Machine-learning estimates for possibly hypothetical materials (not calculations):

## Sb(01-12)/monolayer ZrS3 junction
ML-r2SCAN+rVV10 results
unrelaxed work of adhesion: 0.34 J/m²

## Pd(110)/monolayer MoTe2 junction
ML-r2SCAN+rVV10 results
unrelaxed work of adhesion: 1.70 J/m²

## monolayer GaTe on AuAl2(111)
ML-r2SCAN+rVV10 results
unrelaxed work of adhesion: 0.44 J/m²

## Td-WTe2/monolayer MoS2 junction
ML-r2SCAN+rVV10 results
unrelaxed work of adhesion: 0.27 J/m²

## IrTe2/monolayer PtTe2 junction
ML-r2SCAN+rVV10 results
unrelaxed work of adhesion: 0.53 J/m²

## monolayer MoS2 on Cu(110)
ML-r2SCAN+rVV10 results
unrelaxed work of adhesion: 1.13 J/m²

## ZrSiTe/monolayer SnSe2 junction
ML-r2SCAN+rVV10 results
unrelaxed work of adhesion: 0.26 J/m²

## monolayer BiOBr on Y(10-10)
ML-r2SCAN+rVV10 results
unrelaxed work of adhesion: 2.04 J/m²

## TiSe2/monolayer MoSi2N4 junction
ML-r2SCAN+rVV10 results
unrelaxed work of adhesion: 0.29 J/m²

## monolayer ZrNCl on Pb(110)
ML-r2SCAN+rVV10 results
unrelaxed work of adhesion: 0.31 J/m²

## Ga(010)/monolayer HfSe2 junction
ML-r2SCAN+rVV10 results
unrelaxed work of adhesion: 0.61 J/m²

## Al(100)/monolayer WSSe (S side down) junction
ML-r2SCAN+rVV10 results
unrelaxed work of adhesion: 0.39 J/m²